Surrogate-model predictions

Task: estimate the ML-predicted HSE06 result for the nearest-neighbour pair of the Se_O substitutional defect and As occupying one Hf site in monoclinic HfO2.
Answer: binding energy in the neutral charge state 1.21 eV

Q: What does ML-HSE06 give for a C_Si substitution paired with Fe substituting for C in 4H-SiC?
A: The defect-pair binding energy for C_Si(0) + Fe_C(0) → C_Si–Fe_C(0) is 2.19 eV.